Surrogate-model predictions

GaN (gallium nitride), gallium-lithium pair (Ga(i)–Li(i)) by ML-HSE06 -> pairing energy for neutral defects (energy cost of separating the pair) 0.39 eV
fluorite-type nickel disilicide (space group Fm-3m), vacancy-assisted diffusion of substitutional zinc on silicon sites by ML-r²SCAN -> migration barrier 1.75 eV
4H-silicon carbide, boron-fluorine pair (B(C)–F(i)) by surrogate HSE06 (remark: shallow levels aren't counted) -> E(0/+1) - E_VBM 0.87 eV
YOF (space group R-3m), S migration by the interstitial mechanism, rhombohedral, charge -2 by surrogate HSE06 -> migration barrier 1.59 eV